Machine-learning estimates, not calculations

Formula	Functional	Ideal work of separation [J/m2]
Fm-3m CsF(100) on Fm-3m ZrO2(111)	surrogate r2SCAN+rVV10	0.63